Machine-learning estimates, not calculations

- hexagonal Ta3AlC2(0001) on a monoclinic TaSb2(10-1) substrate: ML-estimated r²SCAN+rVV10 separation work 2.46 J/m^2
- P63/mmc Cr2AlC(0001) on I41md TaAs(001): ML-estimated r²SCAN+rVV10 separation work 5.33 J/m^2